ML estimates for real and hypothetical materials (not simulated directly):

crystal, space group, method, predicted VBM–CBM gap [eV]
Cu2AsO5, "P-1, No. 2", ML-r2SCAN, 0.27
KNaHgTe, "F-43m, No. 216", ML-r2SCAN+rVV10, 1.84
Y7SiS5, "Cmcm, No. 63", ML-r2SCAN, 0.00
LiLu2AgMg8S12, "P2, No. 3", ML-r2SCAN, 2.70